# Values estimated by a neural network for materials that may not exist (not simulated directly)

Ag$_5$Ca$_4$Ba in P4/mmm by ML-r2SCAN meta-GGA => transverse contraction ratio 0.32
Ga$_3$SnAg$_4$Sr$_2$ in P$\bar{4}$m2 by ML-r2SCAN meta-GGA => transverse contraction ratio 0.35
PtAuSc$_2$ in P4/mmm by ML-r2SCAN meta-GGA => transverse contraction ratio 0.36
Hf2Mn2Fe4Si3 in R3m by ML-r2SCAN meta-GGA => transverse contraction ratio 0.26
Ti$_6$LiS$_{12}$ in C2/m by ML-r2SCAN meta-GGA => transverse contraction ratio 0.23
Mg4IrHf in I4/mcm by ML-r2SCAN meta-GGA => transverse contraction ratio 0.31
Ru$_3$CoY$_2$ in R$\bar{3}$m by ML-r2SCAN meta-GGA => transverse contraction ratio 0.39
orthorhombic perovskite CoYO$_3$ by ML-r2SCAN+U => transverse contraction ratio 0.28
Ca$_2$NIrO$_6$ in R$\bar{3}$ by ML-r2SCAN meta-GGA => transverse contraction ratio 0.33
Ga$_3$InSe$_4$ in P6$_3$mc by ML-r2SCAN+rVV10 => transverse contraction ratio 0.25
SnMnRu$_2$ in I4/mmm by ML-r2SCAN meta-GGA => transverse contraction ratio 0.28
SrLa2SnN4 in C2 by ML-r2SCAN meta-GGA => transverse contraction ratio 0.31